{"compound": "O-doped Cu at 750 K", "method": "ML-r2SCAN meta-GGA", "free energy of solute segregation to grain boundaries [eV]": -0.8}
{"compound": "N in Rh at 600 K", "method": "ML-r2SCAN meta-GGA", "free energy of solute segregation to grain boundaries [eV]": -0.9}